Crystal, Symmetry, System, Functional, Remark, Result
GdAu3O6, R-3, "O vacancy, in the growth that favours it most", ML-r²SCAN with HSE06 band edges, further charges may be stable, formation energy with Fermi level in mid gap 1.58 eV
I4/mmm VNi3(001) on C2/c CaGa4O7(100), -, -, ML-r²SCAN+rVV10 with HSE06 band edges, this method failed a lab check, electron barrier 0.79 eV
ZnScGaHfO6, #109, -, ML-DD-RSH-CAM with spin-orbit coupling, -, predicted band gap 5.80 eV
Si3N4 (0001) (P6_3/m)/MgAl2O4 (111) (Fd-3m) heterojunction, -, -, ML-r²SCAN+rVV10 with HSE06 band edges, -, valence offset (film less substrate) 2.49 eV
LaNiAsO, P4/nmm, -, ML-HSE06, -, predicted band gap 0.00 eV
"amorphous Cu-Zr alloy (18 at.% Zr, balance Cu)", -, -, ML-r2SCAN, a learned potential made the glass, density 8.36 g/cm³
copper zirconium tantalum sulfide Cu2Zr3Ta2S12, #14, -, ML-HSE06, -, predicted band gap 1.11 eV
AlInP2 (100) (P-4m2) [zincblende (110)]/Lu2Si2O7 (010) (C2/m) heterojunction, -, -, ML-r²SCAN+rVV10 with HSE06 band edges, -, valence offset (film less substrate) 2.84 eV
"MgSe0.0625S0.9375/Ge0.5Si0.5 heterostructure, pseudomorphic on GaAs(110)", -, -, ML-HSE06+SOC, this method failed a lab check, electron barrier from the first layer into the second -0.50 eV
interface between Cr and Ga2AsSb (001), -, -, ML-r2SCAN, -, interface energy 1.54 J/m²
Cs2GeSe3, #44, -, "ML-r²SCAN, quasi-harmonic to first order", -, mean linear thermal expansion at 300 K by r2SCAN 28.7 10⁻⁶/K
SrHf(BO3)2, #148, -, ML-r²SCAN+rVV10, -, formation energy -3.26 eV/atom
Na (110)/Zr-terminated ZrB2 (0001) interface, -, -, ML-r²SCAN+rVV10, this method failed a lab check, work of separation 1.31 J/m²
yttrium manganese iron silicide Y3MnFe6Si11, #38, -, ML-r2SCAN, without LO-TO splitting, highest zone-center phonon 477 cm-1
amorphous SiO2/HfO2 stack with an oxide layer whose cations are 75% lutetium and 25% barium, -, -, ML-r2SCAN, a learned potential made the glass; this method failed a lab check; the HfO2 is largely crystalline, threshold shift -0.580 V
Zn (0001)/MgCO3 (10−14) interface, -, -, ML-r²SCAN+rVV10 with HSE06 band edges, -, electron barrier 2.54 eV